Machine-learning estimates for possibly hypothetical materials (not first-principles results).

compound	space group	case	method	remark	result
Sr3NiCu2	Pnma	(001) surface	ML-r²SCAN	-	work function 2.6 eV
Co	Pm-3n	dilute solid solution of zinc	ML-r²SCAN	-	heat of solution from its element 0.1 eV
EuBi11O11(SO3)6F	P1	(10-1) face	ML-r²SCAN	-	surface energy 0.4 J/m²
Li6Si2O7	P-421m	-	ML-r²SCAN	-	bulk modulus 86 GPa
amorphous Ga0.46Te0.35As0.19	-	-	ML-r²SCAN	a learned potential made the glass	static dielectric constant 17
Mg3Cl4O	Cmcm	(010) face	ML-r²SCAN+rVV10	-	ionization energy 7.6 eV
amorphous In0.57Zn0.36Zr0.07O1.35	-	-	ML-r²SCAN	a learned potential made the glass	static dielectric constant 16
amorphous Fe0.28B0.24Ni0.24H0.24 (density 2.396 g/cm³)	-	-	ML-r²SCAN+rVV10	a learned potential made the glass	formation energy 0.2 eV/atom
BaTe(100)/YF3(010)	-	-	ML-r²SCAN+rVV10	this method failed a lab check	work of separation 0.4 J/m²
CsMgCl3	Pm-3m	-	ML-r²SCAN+rVV10	-	formation energy -2.3 eV per atom
KV7O16	P1	-	ML-r²SCAN	-	formation energy -2.6 eV per atom
NaSbO3/BaZrO3 interface, strained to NaNbO3 (001)	-	-	an ML model of a dielectric-dependent hybrid + SOC	this method failed a lab check	electron barrier from the first layer into the second 2.3 eV
Ac15Tl3SnS20	P2_1/m	-	ML-r²SCAN	-	shear modulus 25 GPa
La2Ti3Ga2Se10O2	C2/c	-	ML-HSE	-	electronic permittivity 9
LiBaNaSiTe4	I-4	(110) face	ML-r²SCAN	-	surface energy 0.3 J/m²
Ba2Au7Sb	P-4m2	-	ML-r²SCAN	-	bulk modulus 72 GPa